Machine-learning estimates, not calculations

Compound  Method  Remark  Interfacial work of separation [J/m2]
Zr(0001)/Ti-ended 211 MAX-structured Ti2SC(0001)  ML-predicted r2SCAN+rVV10  this method has passed no lab check, and failed one on pairs that react  3.77
cubic Pt(110) on an orthorhombic SrSn(111) substrate  ML-predicted r2SCAN+rVV10  -  3.41
tetragonal CdSnP2(110) on an orthorhombic RbO(001) substrate  ML-predicted r2SCAN+rVV10  -  0.39
trigonal CaCd2P2(0001) on a trigonal MgI2(01-11) substrate  ML-predicted r2SCAN+rVV10  -  0.49
tetragonal MgSiAs2(001) on a cubic K2Te(110) substrate  ML-predicted r2SCAN+rVV10  -  0.58
orthorhombic CuSe2(001) on a hexagonal TaS2(0001) substrate  ML-predicted r2SCAN+rVV10  -  0.34
hexagonal NdGa2(10-11) on a tetragonal ZrAl3(001) substrate  ML-predicted r2SCAN+rVV10  -  2.26
cubic YZn(110) on a trigonal La2O3(01-11) substrate  ML-predicted r2SCAN+rVV10  this method failed a lab check: work of separation  1.22
Im-3m V(110) on R-3m SnSb2Te4(0001)  ML-predicted r2SCAN+rVV10  this method failed a lab check: work of separation  2.33
cubic PdCu3(110) on a cubic Nb3Te(110) substrate  ML-predicted r2SCAN+rVV10  -  4.44
P42/n Zr3Si(110) on P63/mcm Zr5Si3(10-10)  ML-predicted r2SCAN+rVV10  -  3.98
tetragonal CoPt(001) on a tetragonal Ba3TiS5(001) substrate  ML-predicted r2SCAN+rVV10  this method failed a lab check: work of separation  1.23
tetragonal V3B2(201) on a cubic InP(110) substrate  ML-predicted r2SCAN+rVV10  this method failed a lab check: work of separation  2.62
hexagonal Re(10-10) on a trigonal PdTe2(0001) substrate  ML-predicted r2SCAN+rVV10  -  2.32
cubic TbHg(100) on a tetragonal ZnIn2Se4(100) substrate  ML-predicted r2SCAN+rVV10  this method failed a lab check: work of separation  2.49
monoclinic NdB3O6(10-1) on an orthorhombic BaTiO3(100) substrate  ML-predicted r2SCAN+rVV10  -  1.2